# Output of a DFT surrogate for known or invented materials

CuGa (Pnma) by ML-r2SCAN meta-GGA → resistivity at 300 K 8.1 μΩ cm
CsK7Zr8Te16F8 (P1) by ML-r2SCAN+rVV10 → bulk modulus 22.0 GPa
Rb3Bi3PuS8 (R-3m) by ML-r2SCAN+rVV10 → electron effective mass 15.6 m_e
Cr(100)/ML WS₂ by ML-r2SCAN+rVV10 → unrelaxed work of separation 2.28 J/m²
TaRu on Ge(111) by ML-r2SCAN meta-GGA → interface energy 0.30 J/m²
NdSc₇O₁₂ (C2/c) by ML-HSE06 hybrid DFT (remark: without LO-TO splitting) → highest zone-center phonon 698 cm-1
W₀.₄₉Ta₀.₂₁Al₀.₁₆Ti₀.₁₄O₂.₅₂ glass by ML-r2SCAN with HSE06's shift (remark: a learned potential made the glass; this method failed a lab check) → predicted Tauc gap 4.15 eV
Ca₂Ta₃SbO₁₂ (P3m1) by ML-r2SCAN meta-GGA → static dielectric constant 36.6
Al(001) coating on Hf-terminated HfB₂(0001) by ML-r2SCAN+rVV10 (remark: this method failed a lab check) → work of separation 3.95 J/m²
Ta(110) coating on WO₃(010) by ML-r2SCAN+rVV10 with HSE06 band edges → electron barrier -0.17 eV
Mo₂NiPd₆ (P-3m1) by ML-r2SCAN meta-GGA → plasma frequency 4.31 eV
Np4N5 (I4/m), (130) surface by ML-r2SCAN meta-GGA → surface energy 1.23 J/m2